Calculated results with some random noise added

approximate hybrid DFT (HSE06) predicts that scandium replacing silicon neighboring a silicon-site vacancy in 4H-SiC (remark: Sc_Si–v_Si(-1) can rearrange into a lower defect; Sc_Si–v_Si(-2) can rearrange into a lower defect; Sc_Si–v_Si can rearrange into a lower defect) has a (2-/-) double acceptor level above the valence band of 2.32 eV.

approximate hybrid DFT (HSE06) predicts that calcium replacing aluminum neighboring a nitrogen-site vacancy in wurtzite AlN has a (0/+) donor level above the valence band of 2.08 eV.

approximate hybrid DFT (HSE06) predicts that germanium replacing aluminum neighboring magnesium replacing aluminum in alpha-Al2O3 has a (2-/0) transition level above the valence band of 5.9 eV.

approximate hybrid DFT (HSE06) gives indium replacing hafnium in ferroelectric orthorhombic HfO2 (remark: some electrons of In_Hf(-3) may be the host's own; the host may rearrange around In_Hf(-3)) a (3-/-) transition level above the valence band of 5.23 eV.

approximate hybrid DFT (HSE06) gives hafnium replacing zirconium neighboring titanium replacing zirconium in monoclinic ZrO2 in P21/c, #14 an acceptor ionization energy (-/0) of 4.01 eV.

approximate hybrid DFT (HSE06) gives La on Zr's site next to Sr on Hf's site in HfZrO4 in Pc (an ordered alloy) a (3-/-) transition level above the valence band of 1.37 eV.

approximate hybrid DFT (HSE06) gives cadmium replacing gallium neighboring phosphorus replacing nitrogen in wurtzite GaN (remark: Cd_Ga–P_N(+5) can rearrange into a lower defect; Cd_Ga–P_N(+5) may not be converged; Cd_Ga–P_N(+4) can rearrange into a lower defect; Cd_Ga–P_N(+4) may not be converged; Cd_Ga–P_N can rearrange into a lower defect) a (4+/5+) transition level above the valence band of 0.32 eV.